formula, symmetry, case, theory, result
Pb2CoMnO6, No. 160, 300 K, ML-r2SCAN+U, κL (isotopically pure) 2.87 W m⁻¹ K⁻¹
SrSc12O19, No. 186, -, ML-r2SCAN, "isotope-pure κph at T = 300 K, averaged over directions (BTE, r2SCAN) 2.52 W m⁻¹ K⁻¹"
Ga2SbAs, I-42d, temperature: 300, ML-r2SCAN, "isotope-pure κph at T = 300 K, averaged over directions (BTE, r2SCAN) 23.0 W m⁻¹ K⁻¹"
TlNiPaS3, No. 189, -, ML-r2SCAN+rVV10, "isotope-pure κph at T = 300 K, averaged over directions (BTE, r2SCAN) 1.26 W m⁻¹ K⁻¹"
AlInGaPS2, P-1, -, ML-r2SCAN, "isotope-pure κph at T = 300 K, averaged over directions (BTE, r2SCAN) 2.92 W m⁻¹ K⁻¹"
CaBeSe2, No. 122, 300 K, ML-r2SCAN, κL (isotopically pure) 2.29 W m⁻¹ K⁻¹
rubidium metaborate (RbBO2), No. 122, -, ML-r2SCAN, "isotope-pure κph at T = 300 K, averaged over directions (BTE, r2SCAN) 5.5 W m⁻¹ K⁻¹"
AgCd2AlSe4, No. 121, 300 K, ML-r2SCAN+rVV10, κL (isotopically pure) 1.45 W m⁻¹ K⁻¹